ML-DFT (r2SCAN) gives B₂Mo₂N₅ in P4/mmm, tetragonal a plasma energy ħω_p of 4.59 eV.

ML-DFT (r2SCAN) predicts that La₃ZnAl₃Ge₂ in P6̄2m, hexagonal has a plasma energy ħω_p of 2.50 eV.

ML-DFT (r2SCAN) gives YNi2In in Pmma a plasma energy ħω_p of 3.99 eV.

ML-DFT (r2SCAN) gives Zr₃Cu₃Pt₆WAu₃ in Fm3̄m, cubic a plasma energy ħω_p of 3.03 eV.

ML-DFT (r2SCAN) predicts that Pt₂InGa in P2₁/m, monoclinic has a plasma energy ħω_p of 6.17 eV.

ML-DFT (r2SCAN) predicts that Pt₇InBi₂ in I4/mmm, tetragonal has a plasma energy ħω_p of 3.93 eV.

ML-DFT (r2SCAN) predicts that Ba₈Pd₂PtCu in P3̄1m, trigonal has a plasma energy ħω_p of 2.06 eV.

ML-DFT (r2SCAN) predicts that La₂Sc₃Co₅Au₁₀ in P6/mmm, hexagonal has a plasma energy ħω_p of 2.77 eV.

ML-DFT (r2SCAN) gives Zn2Ti in P63/mmc a plasma energy ħω_p of 2.95 eV.

ML-DFT (r2SCAN) predicts that FeRu₆Al₅ in Cmmm, orthorhombic has a plasma energy ħω_p of 3.88 eV.

ML-DFT (r2SCAN) predicts that Zr₂CSb₂ in P3̄m1, trigonal has a plasma energy ħω_p of 4.69 eV.

ML-DFT (r2SCAN) predicts that Ca₂LaO₃ in P3̄m1, trigonal has a plasma energy ħω_p of 3.16 eV.

ML-DFT (r2SCAN) gives Sr₂Cu₃MgGa₄ in P4̄m2, tetragonal a plasma energy ħω_p of 5.34 eV.

ML-DFT (r2SCAN) predicts that Hf6Zr2ON3 in C2/m has a plasma energy ħω_p of 3.01 eV.

ML-DFT (r2SCAN) predicts that Nb₁₂CuIn₃ in Pmmm, orthorhombic has a plasma energy ħω_p of 2.81 eV.

ML-r2SCAN+rVV10, from the Fermi surface gives Bi₃AsS₂ in C2/c, monoclinic an average plasma frequency ω_p of 5.59 eV.